formula	symmetry	functional	result
osmium diboride	P2<sub>1</sub>/m	ML-DFT-r2SCAN	maximum atomic magnetic moment μ<sub>max</sub> 0.233 μB
ordered CaPt<sub>2</sub>Ge<sub>0.5</sub>Si<sub>1.5</sub>	P-4m2	ML-DFT-r2SCAN	formation energy with SOC -0.95 eV/atom